Neural-network predictions:

Calculations on paired Rh-on-Y and Y-on-Rh antisites in YRh3 (Pm-3m, no. 221) (charge: 0) with ML-r2SCAN yield an antisite pair formation energy (nearby sites) of 2.36 eV.

With ML-r2SCAN, we obtain for ErNi2Ir3 (P4/mmm, no. 123) a compression modulus of 227 GPa.

With an ML model of a learned potential, we obtain for a-Al-Si-Ta-O (cation ratio Al:Si:Ta = 62:25:13) a ρ_mass of 3.48 g/cc.

Calculations on LiAg3Pd10Au2 (I4/mmm, no. 139) with ML-r2SCAN yield a predicted band gap of 0.00 eV.

Calculations on a neutral Sc vacancy (V_Sc) in ScSbTe3 (P2/m, no. 10) (μ_Sc at the Sc-rich limit) with ML-r²SCAN+rVV10 yield an E_f of 4.87 eV.

Calculations on a Nb2CS2 contact to PtTe2 monolayer with ML-r²SCAN+rVV10 yield an unrelaxed separation energy per unit area of 0.36 J/m².

With ML-r²SCAN+rVV10, we obtain for Rb2SnTe2S (P2_1, no. 4) a ΔE_f of -0.92 eV atom⁻¹.

With ML-r²SCAN+rVV10, we obtain for the LiC(101)/MgAs4(101) interface (remark: this method failed a lab check) a work of separation of 0.54 J/m².

Calculations on amorphous Si73La23Al4 oxide with an ML model of a learned potential yield a ρ_mass of 3.21 g/cc.

Calculations on amorphous Si60Ta30Al10 oxynitride with 20% N with ML-HSE06 (remark: a learned potential made the glass) yield a predicted E_gap (incl. tail states) of 3.67 eV.

With ML-r²SCAN+rVV10, we obtain for the (0001) surface plane of Tl2BaTe2 (R-3m, no. 166) an IP of 4.07 eV.

With ML-RPBE, we obtain for the (001) surface plane of Ta2CoAl8 (P4/mmm, no. 123) an adsorption energy of CO calculated with the RPBE functional of -1.14 eV.

Calculations on Cs5KF6 (C2/m, no. 12) with ML-r2SCAN yield an effective mass of holes of 3.5 m₀.

Calculations on Bi6PbCl22 (P-1, no. 2) with ML-r2SCAN yield a shear modulus G of 6.4 GPa.

Calculations on the (102) surface of BeGeN2 (I-42d) (from the bulk band edges) with ML-HSE06 yield an IP of 7.11 eV.

Calculations on P63/mmc Ho(10-10) on Fm-3m Co2FeAl(110) with ML-r²SCAN+rVV10 (remark: this method failed a lab check) yield a work of separation of 3.26 J/m².

With ML-r2SCAN, we obtain for amorphous Si77Y23 oxynitride with 28% N (remark: a learned potential made the glass) a predicted E_gap (incl. tail states) of 3.69 eV.

Calculations on NaNbO3/PbHfO3 on Ba0.5Ca0.5Sn0.75Ti0.25O3(001) with an ML model of a dielectric-dependent hybrid+SOC (remark: this method failed a lab check) yield a valence band offset ΔE_v (positive if lower in PbHfO3) of -0.71 eV.

With ML-r2SCAN, we obtain for a Mo2N/GaN(000-1) Schottky junction an interfacial energy of 1.16 J/m².

With ML-r²SCAN with HSE06's shift, we obtain for a-Si33.9Zr6.9O14.2N45 (remark: a learned potential made the glass; this method failed a lab check) a predicted Tauc gap of 3.57 eV.

Calculations on SrPdAuAl2 (Imm2, no. 44) with ML-r2SCAN yield a ΔE_f of -0.70 eV atom⁻¹.

With ML-r²SCAN+rVV10, we obtain for I4/mmm In(101) on Fdd2 Sr3P4(010) (remark: this method failed a lab check) a work of separation of 0.80 J/m².

With ML-r2SCAN, we obtain for Zr2AgAu (P4mm, no. 99) an electron-phonon resistivity at 300 K of 18.2 uOhm cm.

With ML-r²SCAN+rVV10, we obtain for Ac4Bi18I5NCl4 (P1) a predicted band gap of 0.38 eV.